Machine-learning estimates for possibly hypothetical materials (not first-principles results):

We ran ML-r²SCAN+rVV10 on the (10-11) surface of Rb2Ba5F12 [R-3m, No. 166] and found that its E_vac − E_VBM is 6.38 eV.
When the (010) surface of (H3O)4HfOsF12 [P-1, No. 2] is calculated with ML-r²SCAN, the E_vac − E_VBM is 5.81 eV.
We ran ML-r²SCAN on the (211) surface of Ba3Sr9P4N4 [Pm-3m, No. 221] and found that its E_vac − E_VBM is 1.93 eV.
We ran ML-r²SCAN+rVV10 on the (101) surface of Cs2CaSe2 [Ibam, No. 72] and found that its E_vac − E_VBM is 3.55 eV.
When the (20-1) surface of Y8Se9S3O48 [C2/m, No. 12] is calculated with ML-r²SCAN, the E_vac − E_VBM is 7.66 eV.
We ran ML-r²SCAN on the (01-11) surface of ordered CdSe0.8S0.2 [P3m1, No. 156] and found that its E_vac − E_VBM is 5.94 eV.
We ran ML-r²SCAN on the (01-12) surface of Pa3NbAs3PO20 [P3m1, No. 156] and found that its E_vac − E_VBM is 7.39 eV.
When the (0001) surface of GeS2 [P-3m1] is calculated with ML-r²SCAN+rVV10, the E_vac − E_VBM is 6.72 eV.
We ran ML-r²SCAN+rVV10 on the (010) surface of SrHfSnS5 [Cmc21, No. 36] and found that its E_vac − E_VBM is 6.21 eV.
When the (114) surface of Mg3SnTe4 [P-4m2, No. 115] is calculated with ML-r²SCAN, the E_vac − E_VBM is 5.04 eV.
When the (2-1-12) surface of BaBi2O6 [P-31m, No. 162] is calculated with ML-r²SCAN, the E_vac − E_VBM is 6.67 eV.
When the (0001) surface of KNaIn2S4 [R-3m] is calculated with ML-r²SCAN, the E_vac − E_VBM is 2.26 eV.
When the (112) surface of NaCa2EuF8 [I4/mmm, No. 139] is calculated with ML-r²SCAN+rVV10, the E_vac − E_VBM is 7.54 eV.
When the (331) surface of Zr2Sc2O7 [Fd-3m] is calculated with ML-r²SCAN, the E_vac − E_VBM is 6.25 eV.
We ran ML-r²SCAN on the (1-10) surface of K4SmTiSi3O11 [P-1, No. 2] (remark: 4f levels left out) and found that its E_vac − E_VBM is 1.90 eV.
We ran ML-r²SCAN on the (105) surface of paraelectric PbBi2Ta2O9 and found that its E_vac − E_VBM is 6.22 eV.
We ran ML-r²SCAN on the (100) surface of Sr3UN4 [I4/mmm, No. 139] and found that its E_vac − E_VBM is 2.56 eV.
When the (10-10) surface of NaGeS2 [P-6m2, No. 187] is calculated with ML-r²SCAN+rVV10, the E_vac − E_VBM is 4.67 eV.
We ran ML-r²SCAN on the (011) surface of molybdic anhydride [P21/c, No. 14] and found that its E_vac − E_VBM is 8.29 eV.
We ran ML-r²SCAN+rVV10 on the (11-20) surface of KGeSb [R3m, No. 160] and found that its E_vac − E_VBM is 3.39 eV.
We ran ML-r²SCAN+rVV10 on the (211) surface of CsHgH3 [Pm-3m, No. 221] and found that its E_vac − E_VBM is 4.55 eV.
We ran ML-r²SCAN on the (001) surface of Ba5Mo8O24(O2)2 [P-1, No. 2] and found that its E_vac − E_VBM is 4.85 eV.
We ran ML-r²SCAN on the (100) surface of Ca8Lu8HfZr7Sc8S48 [P-1] and found that its E_vac − E_VBM is 5.77 eV.
We ran ML-r²SCAN on the (130) surface of SrCaAgF5 [Cmcm] and found that its E_vac − E_VBM is 5.29 eV.